Properties predicted by machine learning for real and hypothetical materials (not calculations):

When single-layer SnSe contacted by Ni (100) is calculated with ML-r2SCAN+rVV10 with HSE06 band edges (remark: this method failed a lab check), the n-type barrier height is 0.5 eV.